PtTe/BP (001) Schottky contact
functional: ML-r2SCAN
γ_int: 0.65 J/m^2

ScAg₄/c-BN (001) Schottky contact
functional: ML-r2SCAN
γ_int: 3.32 J/m^2

VZn₃/InGaP₂ (110) Schottky contact
functional: ML-r2SCAN
γ_int: 0.80 J/m^2

ScNiGa₂/AlN (000-1) Schottky contact
functional: ML-r2SCAN
γ_int: 1.61 J/m^2

ScNi2Ga on GaAs(001)
functional: ML-r2SCAN
γ_int: 0.20 J/m^2

TiB2 on Si(111)
functional: ML-r2SCAN
γ_int: 2.08 J/m^2

Sm on ZnO(10-10)
functional: ML-r2SCAN
γ_int: -6.83 J/m^2

V₃Pt/Ga₂AsP (110) Schottky contact
functional: ML-r2SCAN
γ_int: 0.92 J/m^2

TiB₂/GaSb (100) Schottky contact
functional: ML-r2SCAN
γ_int: 2.34 J/m^2

HfSi₂/ZnO (0001) Schottky contact
functional: ML-r2SCAN
γ_int: -3.14 J/m^2

PdIn/InAlP₂ (110) Schottky contact
functional: ML-r2SCAN
γ_int: 0.80 J/m^2

Ti2AlC on AlGaN2(000-1)
functional: ML-r2SCAN
γ_int: -2.11 J/m^2

YIr₂/InP (110) Schottky contact
functional: ML-r2SCAN
γ_int: 0.24 J/m^2

Cr₃Si/β-Ga₂O₃ (-201) Schottky contact
functional: ML-r2SCAN
γ_int: 1.30 J/m^2

CrB₂/Ga₂AsSb (001) Schottky contact
functional: ML-r2SCAN
γ_int: 1.65 J/m^2

NbRh/BeTe (110) Schottky contact
functional: ML-r2SCAN
γ_int: 0.78 J/m^2

TaS₂/ZnO (10-10) Schottky contact
functional: ML-r2SCAN
γ_int: 0.62 J/m^2

WB/Ga₂AsSb (001) Schottky contact
functional: ML-r2SCAN
γ_int: 1.79 J/m^2

NiGe/BAs (110) Schottky contact
functional: ML-r2SCAN
γ_int: 1.42 J/m^2

PtSb/In₂AsP (001) Schottky contact
functional: ML-r2SCAN
γ_int: 0.58 J/m^2

ZrGa₂/AlGaN₂ (0001) Schottky contact
functional: ML-r2SCAN
γ_int: 1.19 J/m^2

NiSi₂/Ge (100) Schottky contact
functional: ML-r2SCAN
γ_int: 0.84 J/m^2

Er₃Si₅/O-terminated diamond (110) Schottky contact
functional: ML-r2SCAN
γ_int: -3.47 J/m^2

TaIr₃/AlAs (001) Schottky contact
functional: ML-r2SCAN
γ_int: 1.20 J/m^2